ML estimates for real and hypothetical materials (not simulated directly)

* TaRh3O4 [No. 215]: ML-DFT-r2SCAN electronic DOS g(EF) 0.347 per eV per atom
* Rb2LuSi4O10F [No. 20]: ML-r²SCAN shifted to the HSE06 gap static refractive index n(0) 1.563
* SnBr2 [No. 137]: ML-r²SCAN+rVV10 ∂Eg/∂p -116 meV/GPa
* Ca8RuPt5 [No. 82]: ML-DFT-r2SCAN density of states at the Fermi level with spin-orbit coupling 0.388 per eV per atom
* V4Ag3GeS10 [No. 187]: ML-DFT-r2SCAN 11 component of the elastic stiffness tensor in Voigt notation 136 GPa
* V16Se15Br [No. 8]: ML-DFT-r2SCAN maximum ρλ over the transport axes 361 ×10⁻¹⁶ Ω m²
* KYPbBr6 [No. 163]: ML-r²SCAN+rVV10 shifted to the HSE06 gap ordinary refractive index at 589 nm 1.95
* FeAuAs [No. 129]: ML-DFT-PBEsol absolute DOS spin polarization at EF 0.9 %
* KRbCr6Se10 [C2/m]: ML-DFT-r2SCAN gravimetric heat capacity at constant volume (298 K) 0.346 J/g·K
* P-31m Ta2N(10-10) on a P4mm BaTiO3(100) substrate: ML-r²SCAN+rVV10 shortest interfacial contact distance 2.02 Å
* Ag3BiRu2(SO4)6 [No. 2]: ML-DFT-r2SCAN spontaneous magnetization 0.022 T
* Sc4In5Al2 [No. 10]: ML-DFT-r2SCAN ρλ 20.8 ×10⁻¹⁶ Ω m²
* BiCrFeO5 [No. 160]: ML-r²SCAN+U estimated band gap with SOC 0.64 eV
* Y4NiRh5 [P4/mmm]: ML-DFT-r2SCAN transverse speed of sound 2.32 km s⁻¹
* Ta13O33 [No. 12]: ML-DFT-r2SCAN atomic volume 14.1 Å³/atom
* YCa2Au3 [Cmmm]: ML-DFT-r2SCAN ΘD 199 K
* CrAuTi4 [P4/mcc]: ML-DFT-r2SCAN largest principal value of ωp 2.52 eV
* Y2MnGa4Co [No. 123]: ML-DFT-r2SCAN compressional wave velocity 4.80 km s⁻¹
* La3BiSiO [No. 11]: ML-r²SCAN+rVV10 13 component of the elastic stiffness tensor in Voigt notation 31 GPa
* Mg2GaBi [P63/mmc]: ML-DFT-r2SCAN root mean square (RMS) electron velocity on the Fermi surface 8.4 ×10⁵ m/s
* Pd3Zn2B [No. 12]: ML-DFT-r2SCAN 33 component of the elastic stiffness tensor in Voigt notation 224 GPa
* Sr3Ca6Ti3Al2O18 [No. 29]: ML-DFT-r2SCAN largest phonon band gap 62 cm⁻¹
* ZnSrN [Pc]: ML-DFT-r2SCAN electronic DOS g(EF) 0.152 per eV per atom
* MgZn2Cl6 [No. 58]: ML-r²SCAN + SOC conduction-band spin splitting 0.0 meV